Surrogate-model predictions

monoclinic ZrHfO₄ (space group Pc, monoclinic), Ca incorporated on the Hf sublattice adjacent to Na incorporated on the Hf sublattice (Ca_Hf–Na_Hf), ordered alloy structure | ML-HSE06 (remark: shallow levels aren't counted) | ε(+1/0) − E_v: 0.73 eV
zircon-type ZrSiO₄, C incorporated on the Zr sublattice adjacent to P incorporated on the Si sublattice (C_Zr–P_Si) | ML-predicted HSE06 (remark: shallow levels aren't counted) | ε(-4/-5) − E_v: 6.41 eV
C (space group Fd-3m), Ge on C's site next to H on C's site | ML-HSE06 (remark: shallow levels aren't counted) | ε(0/-1) − E_v: 0.66 eV
orthorhombic HfO₂ (space group Pca2₁, orthorhombic), Be incorporated on the Hf sublattice adjacent to O on the Hf site (Be_Hf–O_Hf) | surrogate HSE06 (remark: shallow levels aren't counted) | ε(0/-1) − E_v: 1.68 eV
α-quartz SiO₂, Mg incorporated on the Si sublattice adjacent to Sb incorporated on the Si sublattice (Mg_Si–Sb_Si) | ML-estimated HSE06 (remark: shallow levels aren't counted) | ε(-1/-3) − E_v: 6.53 eV
3C-SiC, Al incorporated on the Si sublattice adjacent to a F interstitial (Al_Si–Fᵢ) | estimated HSE06 (remark: shallow levels aren't counted) | ε(0/-2) − E_v: 1.48 eV
zircon-type HfSiO₄, Mg incorporated on the Si sublattice adjacent to an O vacancy (Mg_Si–V_O) | estimated HSE06 (remark: shallow levels aren't counted) | ε(+2/0) − E_v: 0.94 eV
α-Al₂O₃, Ga incorporated on the Al sublattice adjacent to P incorporated on the O sublattice (Ga_Al–P_O) | estimated HSE06 (remark: shallow levels aren't counted) | ε(+2/+1) − E_v: 2.03 eV
monoclinic ZrO₂, Cl incorporated on the O sublattice adjacent to P incorporated on the O sublattice (Cl_O–P_O) | ML-estimated HSE06 (remark: shallow levels aren't counted) | ε(-1/-2) − E_v: 5.12 eV
bixbyite In₂O₃, Na incorporated on the In sublattice adjacent to Si incorporated on the In sublattice (Na_In–Si_In) | estimated HSE06 (remark: shallow levels aren't counted) | ε(0/-1) − E_v: 0.99 eV
beta-Ga2O3 (space group C2/m), B on Ga's site next to Fe on Ga's site | ML-HSE06 (remark: shallow levels aren't counted) | ε(+1/0) − E_v: 0.8 eV
diamond cubic Si (space group Fd-3m), Ba on Si's site next to Se on Si's site | surrogate HSE06 (remark: shallow levels aren't counted) | ε(+1/0) − E_v: 0.46 eV
cubic BAs, F interstitial adjacent to a N interstitial (Fᵢ–Nᵢ) | ML-estimated HSE06 (remark: shallow levels aren't counted) | ε(0/-1) − E_v: 1.15 eV
zincite (ZnO), As incorporated on the Zn sublattice adjacent to an O vacancy (As_Zn–V_O) | ML-HSE06 (remark: shallow levels aren't counted) | ε(+2/+1) − E_v: 1.5 eV
wurtzite GaN, Ta incorporated on the Ga sublattice adjacent to a N vacancy (Ta_Ga–V_N) | ML-HSE06 (remark: shallow levels aren't counted) | ε(+3/+2) − E_v: 1.43 eV
2H-MoS₂, Al incorporated on the Mo sublattice adjacent to O incorporated on the S sublattice (Al_Mo–O_S) | ML-HSE06 (remark: shallow levels aren't counted) | ε(-2/-3) − E_v: 1.07 eV
zinc-blende AlAs (space group F-43m), Ga on Al's site next to interstitial Fe | surrogate HSE06 (remark: shallow levels aren't counted) | ε(+1/0) − E_v: 1.05 eV
hexagonal La₂O₃ (space group P-3m1, trigonal), C incorporated on the O sublattice adjacent to Li incorporated on the La sublattice (C_O–Li_La) | ML-HSE06 (remark: shallow levels aren't counted) | ε(-2/-3) − E_v: 3.72 eV
wurtzite AlN, Te incorporated on the N sublattice adjacent to a H interstitial (Te_N–Hᵢ) | surrogate HSE06 (remark: shallow levels aren't counted) | ε(+2/0) − E_v: 2.67 eV
zinc-blende SiGe, Cu incorporated on the Si sublattice adjacent to S incorporated on the Si sublattice (Cu_Si–S_Si), ordered alloy structure | ML-estimated HSE06 (remark: shallow levels aren't counted) | ε(0/-1) − E_v: 0.56 eV
β-Si₃N₄ (space group P6₃/m, hexagonal), Si on the N site adjacent to Y incorporated on the Si sublattice (Si_N–Y_Si) | surrogate HSE06 (remark: shallow levels aren't counted) | ε(+2/+1) − E_v: 1.73 eV
rutile (TiO₂), F incorporated on the O sublattice adjacent to Si incorporated on the Ti sublattice (F_O–Si_Ti) | surrogate HSE06 (remark: shallow levels aren't counted) | ε(+2/+1) − E_v: 0.28 eV